Estimates, from a fitted model

compound | ML-estimated coefficient of linear thermal expansion [10⁻⁶/K]
Cs<sub>3</sub>Li(MoO<sub>4</sub>)<sub>2</sub> | 30.2
NaYb(TeO<sub>4</sub>)<sub>2</sub> | 9.9
barium nickel oxide (BaNi<sub>2</sub>O<sub>3</sub>) (Pma2) | 12.1
Si<sub>2</sub>Pt | 9.8
NaLa2HO3 | 15.8
HfB<sub>1.94</sub>S<sub>0.06</sub> | 6.0
lead cadmium telluride (Pb<sub>0.7</sub>Cd<sub>0.3</sub>Te) | 19.2
copper hydride (CuH<sub>2</sub>) | 20.2